Calculated results with some random noise added

Crystal, Space group, System, Method, Remark, Result
ferroelectric orthorhombic HfO2, -, Ti_Hf-V_Hf pair, approximate HSE06, the host may rearrange around Ti_Hf–v_Hf(0); the host may rearrange around Ti_Hf–v_Hf(-1); Ti_Hf–v_Hf can rearrange into a lower defect, depth of the 0/-1 level below the CBM 4.7 eV
α-quartz SiO2, P3221, F in place of one O atom, approximate HSE06, -, distance of the +1/-1 level below the conduction band 2.5 eV